Ag(100) on a Sb2S3(101) substrate
functional: ML-r²SCAN+rVV10 with HSE06 band edges
remark: this method failed a lab check
φBn: 0.46 eV

a-Si0.6B0.4O0.652N0.765
functional: ML-r²SCAN+rVV10
remark: a learned potential made the glass
tensile modulus: 128 GPa